Values estimated by a neural network for known or invented materials (not calculations).

compound & symmetry & system & functional & remark & result \\
\hline
Sr$_3$Ag$_2$ & P4/mbm & - & ML-r²SCAN & - & ħω_p 2.9 eV \\
Na$_4$ScAg$_2$Rh$_2$Se$_3$O$_{17}$ & Pmmm & (011) surface & ML-r²SCAN & - & E$_{surf}$ 0.7 J m⁻² \\
Te$_{20}$O$_{41}$ & P1 & (02$\bar{1}$) surface, from the bulk band edges & ML-r²SCAN & - & E$_{vac}$ − E$_{VBM}$ 6.2 eV \\
W$_2$Ni$_3$Si Laves phase & - & - & ML-r²SCAN & - & shear modulus G 162 GPa \\
BaSrAl$_4$O$_8$ & P2$_1$ & - & ML-HSE & - & predicted bandgap energy 6.0 eV \\
Pb(111) on top of rhenium trioxide-type ReO$_3$(110) & - & - & ML-r2SCAN+rVV10 & this method failed a lab check & work of separation 0.6 J m⁻² \\
junction between β-Al$_{1.5}$In$_{0.25}$Ga$_{0.25}$O$_3$ and β-Al$_{1.25}$Ga$_{0.75}$O$_3$ on β-In$_{0.25}$Ga$_{1.75}$O$_3$($\bar{2}$01) & - & - & an ML model of a dielectric-dependent hybrid + SOC & this method failed a lab check & ΔE$_v$ (β-Al$_{1.5}$In$_{0.25}$Ga$_{0.25}$O$_3$ relative to β-Al$_{1.25}$Ga$_{0.75}$O$_3$) 0.0 eV \\
amorphous SiO$_2$/HfO$_2$ with a mixed-oxide dipole layer (75% Yb, 25% Lu) & - & - & ML-r²SCAN & a learned potential made the glass; this method failed a lab check; the HfO2 is largely crystalline & change in threshold voltage -0.26 V \\
GaSe & R3m & I on Se's site, in the growth that favours it most & ML-r2SCAN+rVV10 with HSE06 band edges & further charges may be stable & formation energy with the Fermi level at midgap 1.4 eV \\
Cu$_2$CdF$_8$ & I422 & - & ML-r²SCAN & - & CBM effective mass 4 m_e \\
HfZrCuSi$_4$ & Cmcm & - & ML-r²SCAN & - & K$_0$ 139 GPa \\
glassy AsS$_4$ & - & - & ML-r2SCAN+D3 & a learned potential made the glass & form. energy 0.0 eV/atom \\
Sr$_3$SnSe$_4$ & Pmm2 & - & ML-r2SCAN+rVV10 & - & shear modulus G 26 GPa \\
glassy Ga–Ti–O (36.7 at.% Ga, 2.8 at.% Ti and 60.6 at.% O) & - & - & ML-r²SCAN & a learned potential made the glass & DC dielectric constant 12 \\
junction between Ba$_{0.5}$Ca$_{0.5}$SnO$_3$ and CaHf$_{0.5}$Sn$_{0.5}$O$_3$ on LaAl$_{0.75}$In$_{0.25}$O$_3$(001) & - & - & an ML model of a dielectric-dependent hybrid + SOC & this method failed a lab check & ΔE$_c$ (CaHf$_{0.5}$Sn$_{0.5}$O$_3$ relative to Ba$_{0.5}$Ca$_{0.5}$SnO$_3$) 2.6 eV \\
junction between Al$_{0.375}$Ga$_{0.625}$As$_{0.0625}$Sb$_{0.9375}$ and In$_{0.1875}$Ga$_{0.8125}$Sb on GaSb(001) & - & - & ML-HSE06 + SOC & this method failed a lab check & ΔE$_c$ (In$_{0.1875}$Ga$_{0.8125}$Sb relative to Al$_{0.375}$Ga$_{0.625}$As$_{0.0625}$Sb$_{0.9375}$) -0.4 eV \\
Ti3SiN & Pm-3m & (110) surface & ML-r²SCAN & - & E$_{surf}$ 2.0 J m⁻² \\
Zn$_4$In$_2$HgSe$_{10}$ & C2/c & selenium self-interstitial & ML-HSE & further charges may be stable & (+/0) thermodynamic transition level above the valence band edge 0.5 eV \\
amorphous SiO$_2$/HfO$_2$ with a mixed-oxide dipole layer (75% Sn, 25% Pb) & - & - & ML-r²SCAN & a learned potential made the glass; this method failed a lab check; the HfO2 is largely crystalline & change in threshold voltage -0.28 V \\
ZnGeSeS$_2$ & C2/m & (11$\bar{1}$) surface, from the bulk band edges & ML-r2SCAN+rVV10 & - & E$_{vac}$ − E$_{VBM}$ 6.0 eV \\
Tm$_2$Rh$_3$Ge$_5$ & C2/c & (001) surface & ML-r²SCAN & - & E$_{surf}$ 1.1 J m⁻² \\
amorphous As96Sr4 oxide & - & - & ML-r²SCAN & a learned potential made the glass & predicted band gap including tail states 3.1 eV \\
Pm-3m SrTiO3(100) on Fm-3m Ar(100) & - & - & ML-r2SCAN+rVV10 with HSE06 band edges & - & ΔE$_v$ (SrTiO$_3$ relative to Ar) 4.6 eV \\
Ge$_2$MoO$_6$ & I4$_1$md & (101) surface, from the bulk band edges & ML-HSE & - & E$_{vac}$ − E$_{VBM}$ 6.0 eV \\